Rough figures, taken from calculations and perturbed at random

According to approximate HSE06, a single Si atom replacing Al directly beside the O interstitial in alpha-Al2O3 (R-3c) has a +2/+1 thermodynamic level (from VBM) of 1.28 eV.
At the approximate HSE06 level, a complex of substitutional Y on the Hf site and F substituting for O at nearest-neighbour separation in monoclinic HfO2 (P21/c) shows a transition level above valence band (+1/0) of 0.61 eV.
At the approximate HSE06 level, the nearest-neighbour configuration of a vacant O site and the O monovacancy in HfZrO4 (Pc) (an ordered alloy) shows a +2/+1 ionization level above the VBM of 3.87 eV.
At the approximate HSE06 level, one Si atom in place of a host C atom as a nearest neighbour of a single F atom replacing C in 4H-SiC (P63mc) shows a ε(+1/0) referenced to the valence band edge of 2.84 eV.